Values estimated by a neural network for materials that may not exist (not simulated directly).

Calculations on a-SiO2/a-HfO2 (oxide layer: 50% Lu + 50% Th) with ML-r²SCAN (remark: a learned potential made the glass; this method failed a lab check; the HfO2 is largely crystalline) yield a threshold shift of -0.285 V.
Calculations on CdMgS (Cd content 18.75%)/AlAs0.75P0.125Sb0.125 on a (001) Al0.5625Ga0.4375P substrate with ML-HSE06 + spin-orbit coupling (remark: this method failed a lab check) yield a hole barrier from the first layer into the second of -2.22 eV.